Within ML-DFT (r2SCAN), tetragonal Hf2 Mg1 Sc3 in P4/mmm, tetragonal is found to have a magnetic moment of 0.001 μ_B/atom.

Within ML-r2SCAN+rVV10, cubic Hg1 Pr4 Ru1 in F-43m, cubic (remark: 4f moments left out) is found to have a magnetic moment of 0.000 μ_B/atom.

trigonal C6 N22 Si6 Zr21 in P-3m1, trigonal was studied in ML-DFT (r2SCAN), where its magnetic moment equals 0.000 μ_B/atom.

trigonal Ba2 Sr3 Y4 in P-3m1, trigonal was studied in ML-DFT (r2SCAN), where its magnetic moment equals 0.002 μ_B/atom.

Within ML-DFT (r2SCAN), monoclinic Cd1 N10 O1 P6 in C2/m, monoclinic is found to have a magnetic moment of 0.000 μ_B/atom.

hexagonal Bi1 Cs1 in P63mc, hexagonal was studied in ML-r2SCAN+rVV10, where its magnetic moment equals 0.000 μ_B/atom.

CaHf3C6 in C2 was studied in ML-DFT (r2SCAN), where its magnetic moment equals 0.000 μ_B/atom.

orthorhombic Ca2 Cd1 P1 Sb1 in Cmc21, orthorhombic was studied in ML-r2SCAN+rVV10, where its magnetic moment equals 0.000 μ_B/atom.